Machine-learning estimates, not calculations

At the ML-predicted r²SCAN+rVV10 level, R-3m Bi3Se4(0001) on C2/m Sr2Ru3O10(100) shows a work of separation of 0.28 J m-2.

At the ML-predicted r²SCAN+rVV10 level, tetragonal cobalt distannide (100) on top of tetragonal MnIr(112) shows a work of separation of 2.81 J m-2.

At the ML-predicted r²SCAN+rVV10 level, hexagonal yttrium disilicide (10-10) on top of tetragonal tin(101) shows a work of separation of 1.14 J m-2.

At the ML-predicted r²SCAN+rVV10 level, face-centered cubic platinum(111) on top of tetragonal barium orthoplumbate (112) (remark: this method failed a lab check: work of separation) shows a work of separation of 1.48 J m-2.

At the ML-predicted r²SCAN+rVV10 level, orthorhombic palladium monogermanide (111) on top of cubic MgAg(110) shows a work of separation of 2.19 J m-2.

According to ML-predicted r²SCAN+rVV10, rhenium(0001) on aluminium diboride-type scandium diboride (10−11) (remark: this method has passed no lab check, and failed one on pairs that react) has a work of separation of 3.89 J m-2.

At the ML-predicted r²SCAN+rVV10 level, Mn5Si3-type Y5Si3(0001) on top of cubic germanium telluride (111) (remark: this method failed a lab check: work of separation) shows a work of separation of 2.37 J m-2.

According to ML-predicted r²SCAN+rVV10, trigonal titanium disulfide (0001) on top of tetragonal barium calcium tungstate (101) has a work of separation of 0.61 J m-2.

At the ML-predicted r²SCAN+rVV10 level, P6/mmm VB2(10-11) on I4/mmm Pt2Si(100) shows a work of separation of 2.88 J m-2.

At the ML-predicted r²SCAN+rVV10 level, cubic Laves phase YPt2(110) on top of orthorhombic hafnium disilicide (001) shows a work of separation of 3.18 J m-2.

According to ML-predicted r²SCAN+rVV10, F-43m CuBr(100) on Pnma SrHfO3(010) has a work of separation of 0.93 J m-2.

At the ML-predicted r²SCAN+rVV10 level, orthorhombic AlGaN2(010) [wurtzite (10-10)] on top of polar orthorhombic zirconia(100) shows a work of separation of 1.77 J m-2.

At the ML-predicted r²SCAN+rVV10 level, tetragonal Pd4Se(100) on top of rhombohedral RbHoSe2(10-14) (remark: this method failed a lab check: work of separation) shows a work of separation of 1.31 J m-2.

At the ML-predicted r²SCAN+rVV10 level, Ni(111) on Sr-ended SrVO3(001) (cubic perovskite structure) (remark: this method has passed no lab check, and failed one on pairs that react) shows a work of separation of 1.31 J m-2.

According to ML-predicted r²SCAN+rVV10, Fm-3m Ag(111) on Fm-3m Co2MnAl(111) has a work of separation of 2.81 J m-2.

According to ML-predicted r²SCAN+rVV10, cubic neodymium monoselenide (100) on top of orthorhombic calcium scandate (001) (remark: this method failed a lab check: work of separation) has a work of separation of 1.1 J m-2.

At the ML-predicted r²SCAN+rVV10 level, trigonal Sb2Te(0001) on top of body-centered cubic molybdenum(110) shows a work of separation of 2.01 J m-2.

At the ML-predicted r²SCAN+rVV10 level, tetragonal Ca2ZnN2(110) on top of cubic germanium(110) shows a work of separation of 1.4 J m-2.

At the ML-predicted r²SCAN+rVV10 level, Pnma Ir2Si(100) on Pm-3m AuZn(111) shows a work of separation of 3.49 J m-2.

At the ML-predicted r²SCAN+rVV10 level, hexagonal zinc oxide (11-20) on top of hexagonal potassium arsenide (0001) shows a work of separation of 0.9 J m-2.

According to ML-predicted r²SCAN+rVV10, orthorhombic yttrium orthoferrite (100) on top of cubic ceria(110) has a work of separation of 1.65 J m-2.

At the ML-predicted r²SCAN+rVV10 level, hexagonal BaAg5(10-10) on top of tetragonal Ba3In2O6(001) (remark: this method failed a lab check: work of separation) shows a work of separation of 0.86 J m-2.

According to ML-predicted r²SCAN+rVV10, Fm-3m Co2FeAl(111) on Immm Nb3B4(001) has a work of separation of 5.19 J m-2.

At the ML-predicted r²SCAN+rVV10 level, cubic dititanium carbide (110) on top of α-Al(110) shows a work of separation of 3.91 J m-2.